Surrogate-model predictions

At the estimated r2SCAN+rVV10 level, the HfTe3(001)/LaCuOSe(100) interface (remark: this method failed a lab check: work of separation) shows a work of separation of 0.5 J/m².

According to estimated r2SCAN+rVV10, the Ti3InN(111)/ZnFe2O4(111) interface (remark: this method failed a lab check: work of separation) has a work of separation of 3.1 J/m².

At the estimated r2SCAN+rVV10 level, Im-3m Mo(100) on P-6m2 WN(10-12) shows a work of separation of 4.9 J/m².

According to estimated r2SCAN+rVV10, the Rh(111)/Cu(111) interface has a work of separation of 4 J/m².

According to estimated r2SCAN+rVV10, P63/mmc Nb2GaC(0001) on I-42m Cu2ZnGeSe4(101) (remark: this method failed a lab check: work of separation) has a work of separation of 3.3 J/m².

According to estimated r2SCAN+rVV10, Ca(001)/PbWO4(101) (remark: this method failed a lab check: a work of adhesion's change between two substrates) has a work of separation of 1.2 J/m².

According to estimated r2SCAN+rVV10, the Co2MnSi(211)/Ta2C(10-10) interface has a work of separation of 4.7 J/m².

According to estimated r2SCAN+rVV10, P213 PdGa(100) on Fm-3m Co2MnGe(111) has a work of separation of 3.5 J/m².

According to estimated r2SCAN+rVV10, Sr(111)/YSi(111) (remark: this method has passed no lab check, and failed one on pairs that react) has a work of separation of 1.2 J/m².

According to estimated r2SCAN+rVV10, the MnPd(110)/Ag2BaGeS4(110) interface (remark: this method failed a lab check: work of separation) has a work of separation of 1.5 J/m².

At the estimated r2SCAN+rVV10 level, the NbRh3(100)/Nb3Te4(10-10) interface shows a work of separation of 2.4 J/m².

At the estimated r2SCAN+rVV10 level, Pb(111)/MoN-ended MoN(11−20) (remark: this method has passed no lab check, and failed one on pairs that react) shows a work of separation of 1.7 J/m².

At the estimated r2SCAN+rVV10 level, the RbErO2(10-14)/KNO3(11-20) interface shows a work of separation of 0.6 J/m².

At the estimated r2SCAN+rVV10 level, Sr(001)/TiSi(001) (remark: this method has passed no lab check, and failed one on pairs that react) shows a work of separation of 1.4 J/m².

At the estimated r2SCAN+rVV10 level, the HfC(100)/β-Co(100) interface shows a work of separation of 3 J/m².

At the estimated r2SCAN+rVV10 level, the MgPd(100)/Ba2PCl(10-14) interface (remark: this method failed a lab check: work of separation) shows a work of separation of 1.7 J/m².

According to estimated r2SCAN+rVV10, the BeSe(110)/MgTiO3(01-12) interface has a work of separation of 1.3 J/m².

According to estimated r2SCAN+rVV10, R-3m Ba3V2O8(0001) on Ibam SiS2(100) has a work of separation of 0.2 J/m².

At the estimated r2SCAN+rVV10 level, the Y2C(0001)/WS2(0001) interface (remark: this method failed a lab check: work of separation) shows a work of separation of 1.6 J/m².

According to estimated r2SCAN+rVV10, I41/amd NbBO4(100) on I4/mmm Sr2TiO4(110) has a work of separation of 1.8 J/m².

According to estimated r2SCAN+rVV10, P63/mmc Ho(10-10) on P-3m1 SrMg2N2(10-11) (remark: this method failed a lab check: work of separation) has a work of separation of 1.6 J/m².

At the estimated r2SCAN+rVV10 level, the HfB2(0001)/PbTe(111) interface (remark: this method failed a lab check: work of separation) shows a work of separation of 2.6 J/m².

At the estimated r2SCAN+rVV10 level, Fm-3m CoSi2(110) on Cmcm TaB(010) shows a work of separation of 4.7 J/m².

According to estimated r2SCAN+rVV10, TiN(001)/Ta-ended Ta2N(10−11) (remark: this method has passed no lab check, and failed one on pairs that react) has a work of separation of 2.8 J/m².

At the estimated r2SCAN+rVV10 level, the AuSn(0001)/Pd2Si(0001) interface shows a work of separation of 2.4 J/m².

At the estimated r2SCAN+rVV10 level, the PtCoO2(01-12)/TiTe2(0001) interface shows a work of separation of 0.6 J/m².

According to estimated r2SCAN+rVV10, the CuInS2(103)/SiS2(100) interface has a work of separation of 0.3 J/m².

According to estimated r2SCAN+rVV10, the Zr2Ni(101)/MgCl2(0001) interface (remark: this method failed a lab check: work of separation) has a work of separation of 0.4 J/m².

According to estimated r2SCAN+rVV10, CuZn(110)/V-ended V3Si(001) (remark: this method has passed no lab check, and failed one on pairs that react) has a work of separation of 3.3 J/m².

According to estimated r2SCAN+rVV10, the Zr(0001)/Ta5Si3(211) interface has a work of separation of 4 J/m².

According to estimated r2SCAN+rVV10, Mg(0001)/ZnTiO3(0001) (remark: this method failed a lab check: a work of adhesion's change between two substrates) has a work of separation of 1.4 J/m².

At the estimated r2SCAN+rVV10 level, the CuAl2(110)/PtCoO2(0001) interface shows a work of separation of 6.6 J/m².